# Properties predicted by machine learning for known or invented materials (not first-principles results)

compound, space group, method, predicted absorption onset relative to the band gap [eV]
ScWN3, C2/m, ML-r²SCAN shifted to the HSE06 gap, 0.306
B8H8Cl2CoN4S2, C2/c, ML-r²SCAN+rVV10 shifted to the HSE06 gap, 0.186
Cs₂Li₂ZnSb₂, "R3̄m, #166", ML-r²SCAN+rVV10 shifted to the HSE06 gap, 0.664
Co₃MnS₄, "P4̄3m, #215", ML-r²SCAN shifted to the HSE06 gap, 0.228
CsPSeO₅, "P1̄, #2", ML-r²SCAN shifted to the HSE06 gap, 0.088
NaPuF₅, "P1̄, #2", ML-r²SCAN shifted to the HSE06 gap, 0.177
K₂BaCaNb₂O₈, "P3̄m1, #164", ML-r²SCAN shifted to the HSE06 gap, 0.150
NaAl₂Br₄Cl₃, "C2/m, #12", ML-r²SCAN+rVV10 shifted to the HSE06 gap, 0.253
AlTi₃Si₃O₁₂N, "R3, #146", ML-r²SCAN shifted to the HSE06 gap, 0.039
InCr₅S₈, "P1, #1", ML-r²SCAN+rVV10 shifted to the HSE06 gap, 0.192
RaNa₂Li₂Br₅Cl, "P1̄, #2", ML-r²SCAN+rVV10 shifted to the HSE06 gap, 0.134
BiGaAlSe₄, "P4/nnc, #126", ML-r²SCAN+rVV10 shifted to the HSE06 gap, 0.148
Zn2Ga2Se5, P-3m1, ML-r²SCAN+rVV10 shifted to the HSE06 gap, 0.666
CsLaN2Se2S5, C2, ML-r²SCAN+rVV10 shifted to the HSE06 gap, 0.190
C₈H₁₂O₈Si, "P4̄2₁c, #114", ML-r²SCAN+rVV10 shifted to the HSE06 gap, 0.139
Ba₂Te₃, "P1̄, #2", ML-r²SCAN+rVV10 shifted to the HSE06 gap, 0.129
Rb2NaRuCl6, P-3m1, ML-r²SCAN+rVV10 shifted to the HSE06 gap, 0.163
CoIrF₆, "R3̄, #148", ML-r²SCAN+U shifted to the HSE06 gap, 0.052
CoCr₂V₃(AsO₄)₆, "P1, #1", ML-r²SCAN+U shifted to the HSE06 gap, 0.045
V₃Te₂H₈Au₂C₁₃O₁₀, "P1̄, #2", ML-r²SCAN+rVV10 shifted to the HSE06 gap, 0.112
Mg₄V₂O₉, "Pnma, #62", ML-r²SCAN shifted to the HSE06 gap, 0.065
Ba₂Sc₃Ti₃NbO₁₅, "P3c1, #158", ML-r²SCAN shifted to the HSE06 gap, 0.154
Ba4BiScTi4O15, Cmmm, ML-r²SCAN shifted to the HSE06 gap, 0.354
PaOsO4, I41/amd, ML-r²SCAN+U shifted to the HSE06 gap, 0.160
K2SeS4, C2/m, ML-r²SCAN+rVV10 shifted to the HSE06 gap, 0.221
MoO(OH), "P2₁/m, #11", ML-r²SCAN+U+rVV10 shifted to the HSE06 gap, 0.363
Ca₃SbBr₃, "Pm3̄m, #221", ML-r²SCAN+rVV10 shifted to the HSE06 gap, 0.003
C₁₆H₁₈Br₄O₄, "P1̄, #2", ML-r²SCAN+rVV10 shifted to the HSE06 gap, 0.069
Y₂Ag₂WS₃O₁₆, "P2/c, #13", ML-r²SCAN shifted to the HSE06 gap, 0.146
K₄Na₄NiPdN₄, "P2₁2₁2, #18", ML-r²SCAN shifted to the HSE06 gap, 0.107
Fr2AgYbCl6, I213, ML-r²SCAN+rVV10 shifted to the HSE06 gap, 0.045
Li₂TlAgBr₆, "R3, #146", ML-r²SCAN+rVV10 shifted to the HSE06 gap, 0.146